Estimated by a model fitted to DFT

SiGe, ordered as zinc blende (the real alloy is random), Se_Ge-F_i pair / ML-estimated HSE06 (remark: shallow levels aren't counted) / transition level above valence band (+1/-1) 1.07 eV
Hf0.5Zr0.5O2 in hafnia's polar orthorhombic form, with Hf and Zr in alternate (001) planes, cadmium atom occupying a zirconium site next to a Mg_Hf substitution / ML-estimated HSE06 (remark: shallow levels aren't counted) / transition level above valence band (-2/-4) 1.73 eV
hafnon, HfSiO4, complex of Sc on the Hf site and substitutional Ta on the Si sublattice / ML-HSE06 (remark: shallow levels aren't counted) / transition level above valence band (+1/0) 0.17 eV
alpha-Al2O3, complex of a single Ni interstitial and substitutional Sn on the Al site at nearest-neighbour separation / estimated HSE06 (remark: shallow levels aren't counted) / thermodynamic charge transition level (0/-1) from the valence band 5.71 eV
wurtzite ZnO, S_O substitutional defect and one N atom in place of a host O atom side by side / surrogate HSE06 (remark: shallow levels aren't counted) / transition level above valence band (+1/0) 0.9 eV
diamond, oxygen substituting for carbon next to tellurium in place of one carbon atom / surrogate HSE06 (remark: shallow levels aren't counted) / E(+2/+1) − E_VBM 1.43 eV
4H-SiC, Au on the C sublattice paired with the Si vacancy at nearest-neighbour distance / ML-HSE06 (remark: shallow levels aren't counted) / -2/-3 level relative to the VBM 2.86 eV
bixbyite Sc2O3, H interstitial beside Sn in place of one Sc atom / ML-HSE06 (remark: shallow levels aren't counted) / transition level above valence band (0/-2) 4.72 eV